Estimates from a network trained on simulations for materials that may not exist:

AgInSnSe4 in Pm-3 / ML-r2SCAN shifted to the HSE06 gap / predicted blueshift of the absorption onset from the bandgap 0.051 eV
TlRbBr₃ in R3̄, No. 148 / ML-r2SCAN+rVV10 shifted to the HSE06 gap / predicted blueshift of the absorption onset from the bandgap 0.422 eV
Na2Pr3B2O3F11 in Pmma / ML-r2SCAN shifted to the HSE06 gap (remark: 4f levels left out) / predicted blueshift of the absorption onset from the bandgap 0.263 eV
BaBiCsBr₆ in P312, No. 149 / ML-r2SCAN+rVV10 shifted to the HSE06 gap / predicted blueshift of the absorption onset from the bandgap 0.059 eV